# Learned estimates of DFT results for known or invented materials

When Be2Zn2Te3Se in P2_1/m is calculated with ML-r2SCAN+rVV10, the estimated E_g is 2.19 eV.
When In(Ba) in Ba2In2O5 (barium indium oxide) in C2/m (in the growth that favours it most) is calculated with ML-r2SCAN with HSE06 band edges (remark: further charges may be stable), the formation energy with the Fermi level at midgap is 0.08 eV.
We ran ML-r2SCAN+rVV10 on Zr4ZnGeSeS10 in P2_12_12 (temperature: 300) and found that its direction-averaged phonon thermal conductivity of the isotopically pure crystal at 300 K from the Boltzmann transport equation with r2SCAN is 3.3 W/(m·K).
We ran ML-r2SCAN+rVV10 on Si0.65Al0.35O1.35N0.317 glass (remark: a learned potential made the glass) and found that its energy of formation from the elements is -2.61 eV per atom.
When Al0.8125Ga0.1875P/GaAs0.1875P0.8125 on GaAs(001) is calculated with ML-HSE06 + spin-orbit coupling (remark: this method failed a lab check), the VBO (Al0.8125Ga0.1875P − GaAs0.1875P0.8125) is -0.57 eV.
We ran ML-HSE06 on LiSiSe2 in Imma and found that its estimated E_g is 2.17 eV.
When La3YTe6 in P2_1/c is calculated with ML-r2SCAN+rVV10, the formation enthalpy is -1.79 eV per atom.
We ran ML-r2SCAN+rVV10 on (Ta2O5)0.527(SiO2)0.336(HfO2)0.137 glass (remark: a learned potential made the glass) and found that its density ρ is 6.47 g/cc.
We ran ML-r2SCAN+rVV10 on ZnGeO3(0001) [R-3] on top of ScAl3(111) [Pm-3m] (remark: this method failed a lab check) and found that its interfacial work of separation is 1.32 J/m^2.
We ran ML-r²SCAN on MnCrNbTe4 (40-1) in Cm and found that its vacuum work function is 4.84 eV.
When Ta44Ni25Zr19W12 glass (at.%) is calculated with ML-r²SCAN (remark: a learned potential made the glass), the energy of formation from the elements is 0.04 eV per atom.
We ran ML-r²SCAN on MgIr2 on a ZnO(000-1) substrate and found that its interfacial energy per unit area (γ_int) is -0.55 J/m^2.
We ran ML-PBEsol on Sr4CaSi2 in Pnma and found that its G is 16.6 GPa.
We ran ML-r2SCAN+D3 on Ga16Te50Se19S15 glass (at.%) (remark: a learned potential made the glass) and found that its estimated gap without tail states is 1.01 eV.
When Cs2TiTa6O18 in P-3m1 is calculated with ML-r²SCAN, the conduction-band effective mass is 1.89 m₀.
We ran ML-HSE06 + spin-orbit coupling on CdS0.4375Se0.5625/GaAs0.125Sb0.875 on ZnTe(001) (remark: this method failed a lab check) and found that its VBO (CdS0.4375Se0.5625 − GaAs0.125Sb0.875) is -1.55 eV.
When (SiO2)0.53(GeO2)0.35(SnO2)0.12 glass is calculated with ML-r2SCAN+rVV10 (remark: a learned potential made the glass), the density ρ is 3.17 g/cc.
We ran ML-HSE06 on Na3VO2S2 in Pbca and found that its electronic part of the relative permittivity (ε_el) is 3.34.
We ran ML-HSEsol on SbAsP2HAu in Pnma and found that its formation enthalpy is -0.01 eV per atom.
We ran ML-r2SCAN+rVV10 with HSE06 band edges on 1L PdSe2 contacted by ZrTe2 (remark: this method failed a lab check) and found that its φ_Bn is 1.29 eV.
When a Ta(110)/NiGe(011) (MnP type) stack is calculated with ML-r2SCAN+rVV10 (remark: this method failed a lab check), the interfacial work of separation is 3.63 J/m^2.
When AlZn4Fe14Ir10 in P2_1/m is calculated with ML-r²SCAN, the estimated E_g is 0.00 eV.
We ran ML-r2SCAN with HSE06 band edges on H(O) in La2MgTiO6 (lanthanum magnesium titanate) in P2_1/c (remark: further charges may be stable) and found that its (0/-) thermodynamic transition level above the valence band edge is 4.46 eV.
We ran ML-r²SCAN on Lu3Ag3Ga8 (123) in Immm and found that its vacuum work function is 4.28 eV.